These calculated values have been blurred a little, so none is exact

ferroelectric orthorhombic HfO2, pair made of La incorporated on the Hf sublattice and C incorporated on the O sublattice (La_Hf–C_O) by approximate HSE06 → E_bind ((C_O–La_Hf)^× from C_O^• + La_Hf′, positive = bound) 0.74 eV